Output of a DFT surrogate for possibly hypothetical materials (not simulated directly).

Q: What does ML-r2SCAN meta-GGA give for WSiBP amorphous alloy (atomic ratio W:Si:B:P = 61:6:12:21) (remark: a learned potential made the glass)?
A: The density is 14.18 g/cm³.

Task: estimate the ML-HSE06 hybrid DFT result for CrO2F2 [P21].
Answer: predicted band gap 4.05 eV

Task: estimate the ML-r2SCAN meta-GGA result for NbV3 on amorphous ZrO2 (remark: a learned potential made the glass).
Answer: unrelaxed work of separation 3.80 J/m²

Task: estimate the ML-HSE06+SOC result for the In0.4375Al0.375Ga0.1875As/In0.75Ga0.25As0.9375P0.0625 heterojunction, coherently strained to (110)-oriented GaAs (remark: this method failed a lab check).
Answer: electron barrier from the first layer into the second -0.45 eV

Q: What does ML-r2SCAN meta-GGA give for Li2Al2Se3S [C2, no. 5]?
A: The formation energy is -1.31 eV per atom.

Task: estimate the ML-r2SCAN meta-GGA result for Zn2Rh3Sn [Cmmm, no. 65].
Answer: predicted band gap 0.00 eV

Q: What does ML-r2SCAN meta-GGA give for Dy2O2(SiN2) [P-3m1, no. 164] (remark: without LO-TO splitting)?
A: The highest zone-center phonon frequency is 952 cm⁻¹.

Task: estimate the ML-r2SCAN meta-GGA result for TiFeNi14Mo [I-43m].
Answer: bulk modulus 218 GPa

Q: What does ML-r2SCAN+rVV10 give for AgMgGaTe3 [C2221, no. 20]?
A: The bulk modulus is 44.5 GPa.

Q: What does ML-r2SCAN meta-GGA give for YSnBiCN2O4 [R3m, no. 160] (remark: without LO-TO splitting)?
A: The highest zone-center phonon frequency is 2100 cm⁻¹.

Task: estimate the ML-r2SCAN meta-GGA result for a ZrGa2 contact to BAs(001).
Answer: interface energy 0.86 J/m²

Q: What does ML-r2SCAN with HSE06 band edges give for a Hf2Ga3 contact to InAlP2(001) (remark: this method failed a lab check)?
A: The electron barrier is 1.05 eV.